crystal, space group, system, method, remark, result
Ru (ruthenium), "P6_3/mmc, #194", Mg at infinite dilution, ML-DFT-r2SCAN, -, impurity solution energy relative to its pure element 0.97 eV
HfGeO4 (hafnium germanate), "P2_12_12_1, #19", Ba_i, "an ML model of the study of a defect (r2SCAN, against HSE06's band edges)", further charges may be stable, defect formation energy at mid-gap under the most favorable growth conditions 7.10 eV
FeNi2RuF2, Pmma, -, ML-DFT-r2SCAN, -, formation energy -0.85 eV/atom
CrI3 (2L), -, -, ML-r2SCAN+rVV10, this method failed a lab check, work of adhesion 0.212 J/m²
Ba2ZrO4(001) deposited on LaN(100), -, -, ML-r2SCAN+rVV10 with HSE06 band edges, -, barrier height for holes going from Ba2ZrO4 to LaN -2.47 eV
Li2ThTe3, "Fddd, #70", -, ML-DFT-r2SCAN, -, electron effective mass 0.62 m0
LiSc2Os, Fm-3m, (221) surface, ML-DFT-PBEsol, -, surface energy γ 1.40 J/m²
Y2Mg7, Cmcm, -, ML-DFT-r2SCAN, -, Drude plasma energy ħΩ_p 3.07 eV